Neural-network predictions for known or invented materials (not simulated directly).

[ML-r2SCAN] PdZrMg₂ (F4̄3m, no. 216): hydrostatic pressure coefficient of the energy gap = 8 meV/GPa
[ML-r2SCAN] Cu₆Zn₅Si (C2/m, no. 12): 550 nm reflectance = 62.3 %
[ML-r2SCAN shifted to the HSE06 gap] RhLaZn₃O₆ (R3̄c, no. 167): no(589 nm) = 2.20
[ML-r2SCAN] Sn₃Cu₅GaIn₆Ba₉ (Cmmm, no. 65): 650 nm reflectance = 52.2 %
[ML-r2SCAN] LaCs₃F₆ (P2₁/c, no. 14): Poisson's ratio ν = 0.356
[ML-r2SCAN] Y₈Cu₇Ge₈Ru₈Au (Pmmm, no. 47): ε″ (interband, 1.25 eV) = 25.9
[ML-r2SCAN and r2SCAN+rVV10] antimony oxysulfide (P1̄, no. 2): ε0 − ε∞ = 18.8
[ML-HSE06] Li2SrSn2Te4 (R-3m): estimated Eg (direct) = 1.73 eV
[ML-r2SCAN] CoV₂C (R3m, no. 160): absorption cross section per unit volume of a small sphere in water from 700 to 1350 nm = 3.18 μm²/μm³
[ML-r2SCAN] K3Y4In4 (Immm): rms band velocity at the Fermi level = 2.46 ×10⁵ m/s
[ML-r2SCAN] CuTiGe (I4/mmm, no. 139), neutral Cu vacancy (V_Cu), Cu-rich growth conditions: unrelaxed defect formation energy = 1.08 eV
[ML-r2SCAN with HSE06's shift] amorphous Sn37In25Te23Ga15 oxide (remark: a learned potential made the glass; this method failed a lab check): refractive index n at λ = 633 nm = 2.073
[ML-r2SCAN with HSE06 band edges] strontium monoxide (P6₃/mmc, no. 194), Pr incorporated on the Sr sublattice (Pr_Sr), under the most favorable growth conditions for the defect (remark: further charges may be stable): E_form at the VBM (q = +1) = -3.52 eV
[ML-r2SCAN] FPd₁₄Zn (P4/mmm, no. 123): ε″ (interband, 0.5 eV) = 114
[ML-r2SCAN shifted to the HSE06 gap + spin-orbit coupling] ZnCuC₄N₄ (P4₂/mcm, no. 132): refractive index extrapolated to infinite wavelength = 1.64
[ML-r2SCAN+U] CrMn₂Pb₂O₉ (P1̄, no. 2): separation between the lowest conduction band and the next one of the same spin = 0.09 eV